{"compound": "SrCe2Al6Ag6Sn6", "space_group": "Cmmm", "method": "ML-r²SCAN", "compression modulus [GPa]": 72}
{"compound": "interface of BaHf0.75Ti0.25O3 with calcium stannate grown on Ba0.5Pb0.5TiO3(001)", "method": "an ML model of a dielectric-dependent hybrid + SOC", "remark": "this method failed a lab check", "valence band discontinuity ΔEv (positive if higher in BaHf0.75Ti0.25O3) [eV]": 0.54}